Approximate values from a learned model.

NaRb3MnH6 (R-3m) was studied in ML-r2SCAN, where its E_coh equals 2.0 eV atom⁻¹.
Rb4HgSe3 (Cc) was studied in ML-r2SCAN+rVV10, where its E_coh equals 2.6 eV atom⁻¹.
Within ML-r2SCAN, Ni8GeAl2 (Immm) is found to have an E_coh of 4.7 eV atom⁻¹.
Within ML-r2SCAN, Pb2IrO6 (Cmm2) is found to have an E_coh of 4.2 eV atom⁻¹.